Machine-learning estimates, not calculations

Hf2N2S(0001) (P-3m1) with a Tb(10-11) (P63/mmc) overlayer by ML-predicted r²SCAN+rVV10 (remark: this method failed a lab check: work of separation) -> work of separation 3 J m-2
Pnma PtGe(001) on P63/mmc Tm(10-10) by ML-predicted r²SCAN+rVV10 -> work of separation 4.1 J m-2
ZnF2(110) (P42/mnm) with a Ta2Si(101) (I4/mcm) overlayer by ML-predicted r²SCAN+rVV10 (remark: this method failed a lab check: work of separation) -> work of separation 1.2 J m-2
Pm-3m TiIr3(111) on Fd-3m ZrW2(111) by ML-predicted r²SCAN+rVV10 -> work of separation 6 J m-2
Ti(0001) on ScPO4(100) (zircon structure) by ML-predicted r²SCAN+rVV10 (remark: this method failed a lab check: a work of adhesion's change between two substrates) -> work of separation 1.5 J m-2
Tm2O2S(0001) (P-3m1) with an Al(111) (Fm-3m) overlayer by ML-predicted r²SCAN+rVV10 (remark: this method failed a lab check: work of separation) -> work of separation 1.4 J m-2
P63/mcm Hf5Ge3(10-10) on Cmcm LaRh(001) by ML-predicted r²SCAN+rVV10 -> work of separation 2.9 J m-2
ZrMo2(110) (Fd-3m) with a MnBi(10-10) (P63/mmc) overlayer by ML-predicted r²SCAN+rVV10 -> work of separation 2.6 J m-2
Ca(001) on top of SiC(10−10) (4H type) by ML-predicted r²SCAN+rVV10 (remark: this method failed its lab check) -> work of separation 2.7 J m-2
TlInSe2(100) (I4/mcm) with a GdTaO4(010) (P2/c) overlayer by ML-predicted r²SCAN+rVV10 -> work of separation 0.4 J m-2
Pnma Sr2Ge(001) on F-43m BeTe(100) by ML-predicted r²SCAN+rVV10 -> work of separation 1.3 J m-2
PbI2(0001) (P63mc) [4H polytype] with a Pr2O3(0001) (P-3m1) overlayer by ML-predicted r²SCAN+rVV10 -> work of separation 0.3 J m-2
Li(110) on top of C49-type HfSi2(111) by ML-predicted r²SCAN+rVV10 (remark: this method has passed no lab check, and failed one on pairs that react) -> work of separation 2.1 J m-2
InGaZnO4(11-20) (R3m) with a MgBe2N2(10-11) (P-3m1) overlayer by ML-predicted r²SCAN+rVV10 -> work of separation 1.6 J m-2
Fe3C(110) (Pnma) with an Ir3Ge7(100) (Im-3m) overlayer by ML-predicted r²SCAN+rVV10 -> work of separation 2.8 J m-2
La(001) on top of HfO2(111) (baddeleyite type) by ML-predicted r²SCAN+rVV10 (remark: this method failed a lab check: a work of adhesion's change between two substrates) -> work of separation 1.4 J m-2
GaAs(110) (F-43m) with a SiTe2(0001) (P-3m1) overlayer by ML-predicted r²SCAN+rVV10 (remark: this method failed a lab check: work of separation) -> work of separation 0.2 J m-2
SnTe(110) (Fm-3m) with a MgAg(100) (Pm-3m) overlayer by ML-predicted r²SCAN+rVV10 (remark: this method failed a lab check: work of separation) -> work of separation 1 J m-2
MoP(0001) (P-6m2) with a Ru(10-11) (P63/mmc) overlayer by ML-predicted r²SCAN+rVV10 -> work of separation 5.9 J m-2
HfIr3(111) (Pm-3m) with a LaMg(100) (Pm-3m) overlayer by ML-predicted r²SCAN+rVV10 -> work of separation 3.3 J m-2
P4/mmm MnPt(110) on Fd-3m TiW(111) [bcc (111)] by ML-predicted r²SCAN+rVV10 -> work of separation 4.2 J m-2
PdCoO2(01-15) (R-3m) with a Cr2AlC(0001) (P63/mmc) overlayer by ML-predicted r²SCAN+rVV10 -> work of separation 3.9 J m-2
P6/mmm SrAg5(0001) on Fm-3m Li2Se(111) by ML-predicted r²SCAN+rVV10 (remark: this method failed a lab check: work of separation) -> work of separation 0.5 J m-2
CuSe2(010) (Pnnm) with a MoP(10-11) (P-6m2) overlayer by ML-predicted r²SCAN+rVV10 -> work of separation 1.9 J m-2